Estimated by a model fitted to DFT

ML-r2SCAN gives interstitial Co, q = +2 in LiTaO3 (R3c) (rhombohedral) a migration barrier of 1.87 eV.